Does anyone have the ML-estimated lattice constant a of KNaHfF6 [P-3] handy?
It's 6.025 ångströms.

Does anyone have the ML-estimated lattice constant a of Mg3Zr6Ni20 [Fm-3m] handy?
It's 5.432 ångströms.